Learned estimates of DFT results for known or invented materials (not simulated directly)

When amorphous Ti–Zr–La–O (15 at.% Ti, 10.5 at.% Zr, 9.4 at.% La and 65.1 at.% O) is calculated with ML-r2SCAN+rVV10 (remark: a learned potential made the glass), the formation energy is -3.6 eV/atom. We ran ML-r2SCAN, quasi-harmonic to first order on ordered Mg0.75Zn0.25Se [I-42m] and found that its mean linear thermal expansion at 300 K by r2SCAN is 6 10⁻⁶/K. We ran ML-DFT (r2SCAN) on Ba5Al5Bi [P-6m2] and found that its plasma frequency is 1.2 eV. We ran ML-DFT (r2SCAN) on Sr7V8Se24 [Pm-3m] and found that its formation energy is -1.3 eV per atom. We ran ML-r2SCAN+rVV10 on KPb5LuO12 [C2/m] and found that its hole mass is 5 m_e. When C16H11OF [P1] is calculated with ML-r2SCAN+rVV10, the predicted band gap is 2.7 eV. We ran ML-DFT (r2SCAN) on ZrPd2Au [I4/mmm] and found that its plasma frequency is 4.5 eV. When Al8In3Sn [I-4m2] is calculated with ML-r2SCAN, quasi-harmonic to first order, the mean linear thermal expansion at 300 K by r2SCAN is 19 10⁻⁶/K. When Li_Sr in SrCa2Te3 [P-3m1] is calculated with ML-r2SCAN+rVV10 with HSE06 band edges (remark: further charges may be stable), the transition level above valence band (+1/0) is 0.0 eV. When CaSr2Br6 [R-3m] is calculated with ML-r2SCAN+rVV10, the hole mass is 1.6 m_e. When Sr2LaRh9 [R-3m] is calculated with ML-DFT (r2SCAN), the predicted band gap is 0.0 eV. We ran ML-DFT (r2SCAN) on In7Ni2N3 [P-3m1] and found that its formation energy is 0.0 eV per atom. We ran ML-DFT (r2SCAN) on LaMgCo2 [Amm2] and found that its predicted band gap is 0.0 eV. When MnMgF5 [Immm] is calculated with ML-DFT (r2SCAN), the formation energy is -3.2 eV per atom. We ran ML-DFT (r2SCAN) on Sc6AlGa7Ag8 [P4/mmm] and found that its plasma frequency is 4.0 eV. We ran ML-r2SCAN+rVV10 with HSE06 band edges on the Ag(111)/single-layer ZrS2 junction (remark: this method failed a lab check) and found that its electron barrier is 0.3 eV.